Formula & Space group & System & Theory & Remark & Defect formation enthalpy with the Fermi energy at midgap [eV] \\
\hline
Ba$_{3}$ZnNb$_{2}$O$_{9}$ & P$\bar{3}$m1, #164 & palladium interstitial (Pd$_{\mathrm{i}}$), in the growth that favours it most & ML-r2SCAN with HSE06 band edges & further charges may be stable & 3.63 \\
Sb$_{2}$S & P4$_{3}$2$_{1}$2, #96 & tin substituting for antimony (Sn$_{\mathrm{Sb}}$), in the growth that favours it most & ML-r2SCAN with HSE06 band edges & further charges may be stable & 0.53 \\